Formula & Symmetry & Case & Functional & Remark & Result \\
\hline
Ru (0001) on Zr-terminated Zr$_{2}$SnC (0001) & - & - & ML-r²SCAN+rVV10 & this method failed a lab check & W$_{sep}$ 5.10 J/m^2 \\
melt-quenched amorphous Si$_{30}$Al$_{5.3}$O$_{58.2}$N$_{6.5}$ & - & - & ML-r²SCAN & a learned potential made the glass & form. energy -2.70 eV per atom \\
tetragonal InGeSi & I4/mmm, tetragonal & germanium vacancy (V$_{\mathrm{Ge}}$) diffusion, path: the easiest & ML-r²SCAN on a learned potential's paths & - & migration barrier E$_{m}$ 0.74 eV \\
monoclinic TlCe(SeO$_{3}$)$_{2}$ & C2/c, monoclinic & - & ML-HSE06 & - & estimated E$_{g}$ 3.73 eV \\
tetragonal InAlBi$_{2}$ & I$\bar{4}$2d, tetragonal & (110) facet & ML-r²SCAN+rVV10 & - & surface energy γ 0.51 J/m^2 \\
monoclinic V$_{6}$PtRh$_{5}$ & P2/m, monoclinic & - & ML-r²SCAN & - & ΔH$_{f}$ -0.46 eV per atom \\
orthorhombic Mg$_{2}$HgZnS$_{4}$ & Pmn2$_{1}$, orthorhombic & (010) facet & ML-r²SCAN & - & ionization potential (IP) 6.57 eV \\
tetragonal ZrIn$_{2}$ & I4$_{1}$/amd, tetragonal & neutral indium vacancy (VIn), In-rich & ML-r²SCAN & - & E$_{f}$ 1.23 eV \\
hexagonal Ca$_{7}$Er$_{7}$MnNi$_{3}$Rh$_{7}$ & P$\bar{6}$2m, hexagonal & - & ML-r²SCAN & - & ρ(300 K) 54 micro-ohm cm \\
orthorhombic Cs$_{3}$Al$_{2}$Fe$_{3}$AsF$_{18}$ & Ama2, orthorhombic & temperature: 300 K & ML-r²SCAN+U & - & lattice thermal conductivity κ$_{l}$ in the absence of isotopic disorder 0.76 W/(m·K) \\
monoclinic La$_{4}$Al$_{2}$O$_{9}$ & P2$_{1}$/c, monoclinic & oxygen vacancy (VO) & ML-HSE06 & further charges may be stable & (+1/0) CTL above the VBM 4.83 eV \\
In0.1875Al0.125Ga0.6875As0.875Sb0.125/Al0.375Ga0.625As0.625P0.375 on GaAs0.25P0.75(001) & - & - & ML-HSE06 + spin-orbit coupling & this method failed a lab check & valence band offset ΔE$_{v}$ (positive if lower in Al$_{0.375}$Ga$_{0.625}$As$_{0.625}$P$_{0.375}$) 0.70 eV \\
SiC (110) (F$\bar{4}$3m)/InSe (0001) (P6$_{3}$/mmc) heterojunction & - & - & ML-r²SCAN+rVV10 with HSE06 band edges & - & valence band offset ΔE$_{v}$ (positive if lower in InSe) -0.70 eV \\
melt-quenched amorphous aluminum tin germanium oxide (Al$_{0.71}$Sn$_{0.24}$Ge$_{0.05}$O$_{1.645}$) & - & - & ML-r²SCAN & a learned potential made the glass & low-frequency dielectric constant 10.4 \\
interface of SrTi$_{0.75}$Zr$_{0.25}$O$_{3}$ with KNb$_{0.25}$Ta$_{0.75}$O$_{3}$, (001) orientation, at the in-plane lattice constant of BaSn$_{0.5}$Ge$_{0.5}$O$_{3}$ & - & - & an ML model of a dielectric-dependent hybrid + spin-orbit coupling & this method failed a lab check & valence band offset ΔE$_{v}$ (positive if lower in KTa$_{0.75}$Nb$_{0.25}$O$_{3}$) 0.10 eV \\
amorphous Ga10Sb7S83 & - & - & ML-r²SCAN+D3 & a learned potential made the glass & form. energy -0.11 eV per atom \\
CuSbSe & Pnma & neutral Se vacancy, Se-rich & ML-r²SCAN & - & E$_{f}$ 1.95 eV \\
P-3m1 MgBe2N2(10-11) on I-42m Zr3GeO8(101) & - & - & ML-r²SCAN+rVV10 with HSE06 band edges & - & valence band offset ΔE$_{v}$ (positive if lower in Zr$_{3}$GeO$_{8}$) 2.34 eV \\
Ge/Al$_{0.8}$Y$_{0.2}$O$_{1.5}$ interface & - & - & ML-r²SCAN with hybrid band edges & a learned potential made the glass; this method failed a lab check & electron injection barrier 2.79 eV \\
melt-quenched amorphous tantalum lanthanum magnesium oxide (Ta$_{0.53}$La$_{0.29}$Mg$_{0.18}$O$_{1.94}$) & - & - & ML-r²SCAN+rVV10 & a learned potential made the glass & energy of formation from the elements -3.28 eV per atom \\
tetragonal InAlSnO$_{4}$ & P4/nmm, tetragonal & - & ML-r²SCAN+rVV10 & - & m$_{h}$ 1.22 mₑ \\
orthorhombic Y$_{2}$Co$_{5}$Si$_{4}$ & Fmmm, orthorhombic & - & ML-r²SCAN & - & plasma frequency 2.98 eV \\
R-3m As(0001) on Fd-3m Ge(111), fit 4 & - & - & ML-r²SCAN+rVV10 with HSE06 band edges & this method failed a lab check & electron injection barrier 0.48 eV \\
Al5C3N & P63/mmc & B on C's site & ML-r²SCAN with HSE06 band edges & further charges may be stable & (0/-1) CTL above the VBM 0.29 eV \\